Estimates for ideal, clean interfaces

SrMg (100) [Pm-3m]/Sr2Nb5O9 (001) [P4/mmm]; ML-predicted r²SCAN+rVV10; ideal work of separation: 2.4 J m⁻²
ScS (100) [Fm-3m]/TiGa3 (101) [I4/mmm]; ML-predicted r²SCAN+rVV10; ideal work of separation: 1.3 J m⁻²
CuAl2 (110) [I4/mcm]/AlInAs2 (001) [P-4m2] [zincblende (100)]; ML-predicted r²SCAN+rVV10 (remark: this method failed a lab check: work of separation); ideal work of separation: 1.2 J m⁻²
P6/mmm NbB2(10-11) on P212121 GeF2(011); ML-predicted r²SCAN+rVV10 (remark: this method failed a lab check: work of separation); ideal work of separation: 0.8 J m⁻²